ML-r2SCAN+rVV10 predicts that Zn3SnO (Pm-3m) has a direction-averaged coefficient of linear thermal expansion (CLTE) at room temperature of 19 ×10⁻⁶ K⁻¹.